{"compound": "monolayer MoSi2N4 on HfSiS", "method": "ML-r2SCAN+rVV10", "unrelaxed work of separation W_sep [J/m²]": 0.32}
{"compound": "Re (0001)/1L arsenene contact", "method": "ML-r2SCAN+rVV10", "unrelaxed work of separation W_sep [J/m²]": 1.74}
{"compound": "monolayer SnSe2 on RuO2(110)", "method": "ML-r2SCAN+rVV10", "unrelaxed work of separation W_sep [J/m²]": 0.38}
{"compound": "RhTe2/1L ZrNCl contact", "method": "ML-r2SCAN+rVV10", "unrelaxed work of separation W_sep [J/m²]": 0.22}
{"compound": "Cu (110)/1L SnSe contact", "method": "ML-r2SCAN+rVV10", "unrelaxed work of separation W_sep [J/m²]": 1.56}
{"compound": "monolayer ZrSe2 on AuIn2(111)", "method": "ML-r2SCAN+rVV10", "unrelaxed work of separation W_sep [J/m²]": 0.57}
{"compound": "Ca2N/1L SnO contact", "method": "ML-r2SCAN+rVV10", "unrelaxed work of separation W_sep [J/m²]": 1.30}
{"compound": "Al (111)/1L WSSe (S side down) contact", "method": "ML-r2SCAN+rVV10", "unrelaxed work of separation W_sep [J/m²]": 0.39}
{"compound": "VSe2/1L PtTe2 contact", "method": "ML-r2SCAN+rVV10", "unrelaxed work of separation W_sep [J/m²]": 0.32}
{"compound": "Cd (10-10)/1L PdSe2 contact", "method": "ML-r2SCAN+rVV10", "unrelaxed work of separation W_sep [J/m²]": 0.51}
{"compound": "W (110)/1L GaSe contact", "method": "ML-r2SCAN+rVV10", "unrelaxed work of separation W_sep [J/m²]": 1.78}
{"compound": "Cd (10-10)/1L HfS2 contact", "method": "ML-r2SCAN+rVV10", "unrelaxed work of separation W_sep [J/m²]": 0.45}
{"compound": "Pt3Sn (111)/1L MoSe2 contact", "method": "ML-r2SCAN+rVV10", "unrelaxed work of separation W_sep [J/m²]": 0.92}
{"compound": "NbSe2/1L GeS contact", "method": "ML-r2SCAN+rVV10", "unrelaxed work of separation W_sep [J/m²]": 0.34}
{"compound": "Ni (100)/1L WSe2 contact", "method": "ML-r2SCAN+rVV10", "unrelaxed work of separation W_sep [J/m²]": 1.25}
{"compound": "Bi (01-12)/1L phosphorene contact", "method": "ML-r2SCAN+rVV10", "unrelaxed work of separation W_sep [J/m²]": 0.40}
{"compound": "Pb (100)/1L MoSSe (S side down) contact", "method": "ML-r2SCAN+rVV10", "unrelaxed work of separation W_sep [J/m²]": 0.42}
{"compound": "Au (110)/1L arsenene contact", "method": "ML-r2SCAN+rVV10", "unrelaxed work of separation W_sep [J/m²]": 1.00}
{"compound": "monolayer WS2 on Cu(110)", "method": "ML-r2SCAN+rVV10", "unrelaxed work of separation W_sep [J/m²]": 0.97}
{"compound": "Os (0001)/1L SnSe contact", "method": "ML-r2SCAN+rVV10", "unrelaxed work of separation W_sep [J/m²]": 2.51}
{"compound": "monolayer Bi2Se3 on WSi2(110)", "method": "ML-r2SCAN+rVV10", "unrelaxed work of separation W_sep [J/m²]": 1.46}
{"compound": "Pb (111)/1L InSe contact", "method": "ML-r2SCAN+rVV10", "unrelaxed work of separation W_sep [J/m²]": 0.35}
{"compound": "RuAl (110)/1L WS2 contact", "method": "ML-r2SCAN+rVV10", "unrelaxed work of separation W_sep [J/m²]": 1.36}
{"compound": "Ag (110)/1L GaS contact", "method": "ML-r2SCAN+rVV10", "unrelaxed work of separation W_sep [J/m²]": 0.50}
{"compound": "TaSe2/1L arsenene contact", "method": "ML-r2SCAN+rVV10", "unrelaxed work of separation W_sep [J/m²]": 0.29}
{"compound": "monolayer PdS2 on Cu(111)", "method": "ML-r2SCAN+rVV10", "unrelaxed work of separation W_sep [J/m²]": 1.29}
{"compound": "Cu (100)/1L PdS2 contact", "method": "ML-r2SCAN+rVV10", "unrelaxed work of separation W_sep [J/m²]": 1.33}
{"compound": "Sn (101)/1L Bi2Se3 contact", "method": "ML-r2SCAN+rVV10", "unrelaxed work of separation W_sep [J/m²]": 0.41}
{"compound": "Td-WTe2/1L GaSe contact", "method": "ML-r2SCAN+rVV10", "unrelaxed work of separation W_sep [J/m²]": 0.23}
{"compound": "Pb (100)/1L SnSe2 contact", "method": "ML-r2SCAN+rVV10", "unrelaxed work of separation W_sep [J/m²]": 0.65}
{"compound": "Sn (100)/1L SnSe2 contact", "method": "ML-r2SCAN+rVV10", "unrelaxed work of separation W_sep [J/m²]": 0.70}
{"compound": "Pd (100)/1L ZrNCl contact", "method": "ML-r2SCAN+rVV10", "unrelaxed work of separation W_sep [J/m²]": 0.57}